ML estimates for possibly hypothetical materials:

With ML-DFT-r2SCAN, we obtain for EuAg13 in Fm-3c (remark: probably metallic, and in good metals electrons carry most of the heat) a minimum lattice thermal conductivity of 0.532 W/(m K). With ML-DFT-r2SCAN, we obtain for Al5GeP4 in R3m (remark: probably metallic, and in good metals electrons carry most of the heat) a minimum lattice thermal conductivity of 1.09 W/(m K). Calculations on Gd3Y3Cd5Pt5O24 in P4/nmm with ML-DFT-r2SCAN yield a minimum lattice thermal conductivity of 1.14 W/(m K). With ML-DFT-r2SCAN, we obtain for YMg4Nb5 in P4/mmm (remark: probably metallic, and in good metals electrons carry most of the heat) a minimum lattice thermal conductivity of 0.739 W/(m K). Calculations on VSn2 in Fddd with ML-DFT-r2SCAN (remark: probably metallic, and in good metals electrons carry most of the heat) yield a minimum lattice thermal conductivity of 0.697 W/(m K). Calculations on Y3Ga5TiO14 in P321 with ML-DFT-r2SCAN yield a minimum lattice thermal conductivity of 1.22 W/(m K). With ML-DFT-r2SCAN, we obtain for SrAg2Rh4 in Cmmm (remark: probably metallic, and in good metals electrons carry most of the heat) a minimum lattice thermal conductivity of 0.699 W/(m K). With ML-DFT-r2SCAN, we obtain for V6Ni5Ir5 in P-1 (remark: probably metallic, and in good metals electrons carry most of the heat) a minimum lattice thermal conductivity of 1.18 W/(m K).